# Learned estimates of DFT results for known or invented materials (not simulated directly)

When Pt2Si(101) covered by CuZn(110) is calculated with ML-r2SCAN+rVV10 (remark: this method failed a lab check), the ideal work of separation is 2.73 J/m2.

When Os(0001) on ZnTiO3(10−14) (ilmenite structure) is calculated with ML-r2SCAN+rVV10 (remark: this method failed a lab check), the ideal work of separation is 1.66 J/m2.

When Sn(100) on SnO2-ended BaSnO3(001) (cubic perovskite structure) is calculated with ML-r2SCAN+rVV10 (remark: this method failed a lab check), the ideal work of separation is 1.05 J/m2.

When Al2SiO5(101) covered by CuPd(110) is calculated with ML-r2SCAN+rVV10 (remark: this method failed a lab check), the ideal work of separation is 0.85 J/m2.

When diamond-structured C(110) covered by Ir(111) is calculated with ML-r2SCAN+rVV10 (remark: this method failed a lab check), the ideal work of separation is 4.88 J/m2.

We ran ML-r2SCAN+rVV10 on TiAl-terminated Ti3AlN(001) covered by In(101) (remark: this method failed a lab check) and found that its ideal work of separation is 2.01 J/m2.

When TiN(001) covered by Co(0001) is calculated with ML-r2SCAN+rVV10 (remark: this method failed a lab check), the ideal work of separation is 2.53 J/m2.

We ran ML-r2SCAN+rVV10 on Be(0001) on Li3PO4(110) (lithiophosphate structure) (remark: this method failed a lab check) and found that its ideal work of separation is 0.39 J/m2.

When Sr-terminated SrHfO3(010) covered by Zn(0001) is calculated with ML-r2SCAN+rVV10 (remark: this method failed a lab check), the ideal work of separation is 0.83 J/m2.

We ran ML-r2SCAN+rVV10 on SrF2(111) covered by Co(0001) (remark: this method failed a lab check) and found that its ideal work of separation is 0.50 J/m2.

We ran ML-r2SCAN+rVV10 on WSi2(101) covered by K(110) (remark: this method failed a lab check) and found that its ideal work of separation is 1.28 J/m2.

When Cu(001) on LiNbO3(11−20) (lithium niobate structure) is calculated with ML-r2SCAN+rVV10 (remark: this method failed a lab check), the ideal work of separation is 0.99 J/m2.

When Li-terminated LiAlO2(101) covered by W(110) is calculated with ML-r2SCAN+rVV10 (remark: this method failed a lab check), the ideal work of separation is 1.10 J/m2.

When Pb-terminated PbTiO3(100) covered by Hf(0001) is calculated with ML-r2SCAN+rVV10 (remark: this method failed a lab check), the ideal work of separation is 1.73 J/m2.

When N-terminated Ti3AlN(001) covered by Pd(111) is calculated with ML-r2SCAN+rVV10 (remark: this method failed a lab check), the ideal work of separation is 4.10 J/m2.

We ran ML-r2SCAN+rVV10 on SrVO3(110) covered by Hf(0001) (remark: this method failed a lab check) and found that its ideal work of separation is 3.24 J/m2.